Values estimated by a neural network for materials that may not exist (not first-principles results).

* Y3Mg3Zn5Pd2Rh2 [P-4m2]: ML-DFT-r2SCAN interband ε2 (1.25 eV) 27.2
* HfTi2AlB [P4/mmm, tetragonal]: ML-DFT-r2SCAN interband ε2 (1.25 eV) 15.7
* CrMn2As3 [Pm]: ML-DFT-r2SCAN interband ε2 (1.25 eV) 21.6
* Li2PdCuH6 [Fm-3m, cubic]: ML-DFT-r2SCAN interband ε2 (1.25 eV) 3.04
* Sr3Cu11 [Immm, orthorhombic]: ML-DFT-r2SCAN interband ε2 (1.25 eV) 21.8
* Ba6Sc6Sn11Pd3Rh [Fmmm, orthorhombic]: ML-DFT-r2SCAN interband ε2 (1.25 eV) 21.5
* Ga6Co5Ni15B18 [R-3m, rhombohedral]: ML-DFT-r2SCAN interband ε2 (1.25 eV) 27.9
* Cu3SeS2 [P-43m, cubic]: ML-DFT-r2SCAN interband ε2 (1.25 eV) 2.62
* La2Pt3Al4Si [P-4m2]: ML-DFT-r2SCAN interband ε2 (1.25 eV) 24.6
* Sc2Al2In [Cmmm, orthorhombic]: ML-DFT-r2SCAN interband ε2 (1.25 eV) 26.9
* TiVGeN [P-3m1]: ML-DFT-r2SCAN interband ε2 (1.25 eV) 33.5
* BaIn2Ga [P21/m, monoclinic]: ML-DFT-r2SCAN interband ε2 (1.25 eV) 28.4
* CsCr2S4 [Fd-3m, cubic]: ML-DFT-r2SCAN interband ε2 (1.25 eV) 1.67
* Li9CaSiNi2AsPd6 [P-4m2]: ML-DFT-r2SCAN interband ε2 (1.25 eV) 20.3
* SrPd2SiAs [I4mm]: ML-DFT-r2SCAN interband ε2 (1.25 eV) 15.1
* La2CoNi [Amm2, orthorhombic]: ML-DFT-r2SCAN interband ε2 (1.25 eV) 34.9
* Sr3SnC [Pm-3m, cubic]: ML-r2SCAN+rVV10 interband ε2 (1.25 eV) 9.0
* V2YCaO [P4/mmm, tetragonal]: ML-r2SCAN+rVV10 interband ε2 (1.25 eV) 18.2
* CaAg2Zn3 [Cmmm, orthorhombic]: ML-DFT-r2SCAN interband ε2 (1.25 eV) 16.7
* DyCoIn5 [P4/mmm, tetragonal]: ML-DFT-r2SCAN interband ε2 (1.25 eV) 27.3
* Li9Yb3Zn5Ga3 [I-4, tetragonal]: ML-DFT-r2SCAN interband ε2 (1.25 eV) 28.1
* Na2AuMg3 [P63/mmc]: ML-DFT-r2SCAN interband ε2 (1.25 eV) 23.3
* Ti2MnMg3 [Cmmm]: ML-DFT-r2SCAN interband ε2 (1.25 eV) 30.6
* BaNi2Bi2 [I4/mmm, tetragonal]: ML-DFT-r2SCAN interband ε2 (1.25 eV) 16.6
* HfMg2Ga4 [C2/c, monoclinic]: ML-DFT-r2SCAN interband ε2 (1.25 eV) 34.0
* Pd2TiRh [Immm, orthorhombic]: ML-DFT-r2SCAN interband ε2 (1.25 eV) 35.8
* HfCo2Al [Fm-3m]: ML-DFT-r2SCAN interband ε2 (1.25 eV) 12.5
* Zr5Ga2P [Amm2, orthorhombic]: ML-DFT-r2SCAN interband ε2 (1.25 eV) 26.9
* Tm4Mg16H15Se5 [P-1, triclinic]: ML-DFT-r2SCAN interband ε2 (1.25 eV) 9.1
* NiAgSi2 [P4/mmm, tetragonal]: ML-DFT-r2SCAN interband ε2 (1.25 eV) 29.6
* Y6AsTe3Se2 [C2/m, monoclinic]: ML-r2SCAN+rVV10 interband ε2 (1.25 eV) 10.3
* Si2PtNi2 [Cmmm, orthorhombic]: ML-DFT-r2SCAN interband ε2 (1.25 eV) 22.7